Property summary for Zr₄Ni₂O: ML-estimated Debye temperature, 329 kelvins.
Answer: the room-temperature ML-estimated Debye temperature of cubic Zn₂BPt₃ (P4₃32) is 250 K.
The ML-estimated Debye temperature Θ_D shown by SrAl5S is 411 K.
The ML-estimated Debye temperature of V₅Sn₄ is generally given as 315 K.